Approximate values from a learned model.

When non-crystalline Si–Te (14 at.% Si and 86 at.% Te) is calculated with ML-r²SCAN+D3 (remark: a learned potential made the glass), the formation energy is 0.1 eV/atom.
When LaO(NO3) (Aem2) is calculated with ML-r²SCANh (remark: without LO-TO splitting), the highest zone-center phonon frequency is 1625 cm⁻¹.
We ran ML-r²SCAN on Nb4 O17 Sr4 U1 (#5) and found that its electronic permittivity is 4.3.
When NbVPt2 (Cmmm) is calculated with ML-r²SCAN, the shear modulus is 125 GPa.
When amorphous Ge74Zr17La9 oxide is calculated with ML-r²SCAN with HSE06's shift (remark: a learned potential made the glass; this method failed a lab check), the predicted Tauc gap is 5.0 eV.
When Ag2 Au2 La2 Mg10 Zn3 (#191) is calculated with ML-r²SCAN, the shear modulus is 32 GPa.
When As3 Cr1 Mn2 (001) (#6) is calculated with ML-r²SCAN, the work function is 4.9 eV.
We ran ML-r²SCAN on Au1 Ni3 Si8 (#221) and found that its bulk modulus is 156 GPa.
We ran ML-r²SCAN+rVV10 on As2 Pb2 S5 (#164) and found that its bulk modulus is 38 GPa.
We ran ML-r²SCAN+rVV10 with HSE06 band edges on the trigonal La₂O₃(0001)/perovskite CaSnO₃(100) heterojunction, lattice match 2 and found that its valence offset (film less substrate) is 0.9 eV.
We ran ML-HSE06 on Vac_O in lanthanum stannate (#85) (remark: further charges may be stable) and found that its transition level above valence band (+1/0) is 2.7 eV.
We ran ML-r²SCAN+rVV10 on ZrOS(110) covered by Cu₃Sn(100) (remark: this method failed a lab check) and found that its work of separation is 0.9 J/m².
We ran ML-HSE06 on Cl_O in orthorhombic scandium molybdate (remark: further charges may be stable) and found that its transition level above valence band (0/-1) is 5.1 eV.
When the (010) surface of Zr2Mn8CuW (Pbam) is calculated with ML-r²SCAN, the work function is 3.9 eV.
When Ba6 Ge1 O14 Si3 (#2) is calculated with ML-r²SCAN+rVV10, the bulk modulus is 76 GPa.
When Ag1 Ca8 Co49 Pt9 (#1) is calculated with ML-r²SCAN, the plasma frequency is 2.9 eV.
We ran ML-r²SCAN+rVV10 with HSE06 band edges on MoB₂(01-12) on CuGaS₂(110) (remark: this method failed a lab check) and found that its electron barrier is 1.0 eV.
We ran ML-r²SCAN on Ga6 Ta1 V5 (#10) and found that its bulk modulus is 126 GPa.
We ran ML-HSE06 on Ge1 La4 Se2 Si1 (#74) and found that its predicted band gap is 0.0 eV.
We ran ML-r²SCAN+rVV10 with HSE06 band edges on F_S in Mo1 S4 W1 (#164) (remark: further charges may be stable) and found that its transition level above valence band (0/-1) is 1.4 eV.
We ran ML-r²SCAN on Nb14MoGa (P4/mmm) and found that its plasma frequency is 5.5 eV.
When the monolayer MoSi₂N₄/Nb(110) interface is calculated with ML-r²SCAN+rVV10, the unrelaxed work of separation is 0.5 J/m².
When the junction between Al₀.₀₆₂₅Ga₀.₉₃₇₅As and AlAs₀.₉₃₇₅P₀.₀₆₂₅, coherently strained to (110)-oriented GaAs is calculated with ML-HSE06 with spin–orbit coupling (remark: this method failed a lab check), the electron barrier from the first layer into the second is 0.0 eV.
We ran ML-PBEsol on Co7 Ge1 Ti4 (0001) (#194) and found that its work function is 4.2 eV.
When Bi1 O12 V6 (#148) is calculated with ML-r²SCAN, the formation energy is -2.4 eV per atom.
When the monolayer GaSe/Ni(100) interface is calculated with ML-r²SCAN+rVV10, the unrelaxed work of separation is 1.1 J/m².
We ran ML-r²SCAN+rVV10 on non-crystalline silicon zirconium calcium boron oxide (Zr/(Si+Zr+Ca+B) = 0.24, Ca/(Si+Zr+Ca+B) = 0.23, B/(Si+Zr+Ca+B) = 0.13) (remark: a learned potential made the glass) and found that its formation energy is -3.2 eV/atom.
When a single copper impurity atom in chromium (#229) is calculated with ML-r²SCAN, the heat of solution from its element is 0.9 eV.
When amorphous Sb82Y18 oxide is calculated with ML-HSE06 (remark: a learned potential made the glass), the predicted gap with tail states is 3.6 eV.
When Ge3 Hf1 La1 (0001) (#194) is calculated with ML-RPBE, the adsorption energy of N by RPBE is -0.9 eV.
When ThMo6Te8 (Pmn21) is calculated with ML-HSE06, the electronic permittivity is 17.
We ran ML-r²SCAN on F4 La3 Li1 O8 Ta2 (#88) (evaluated at temperature T = 300 K) and found that its isotopically pure lattice thermal conductivity is 2.3 W/(m K).